ML-DFT-r2SCAN gives Ir2La3RhSn3 (space group P-62m, #189) an interband contribution to ε_2 at 3 eV of 16.5.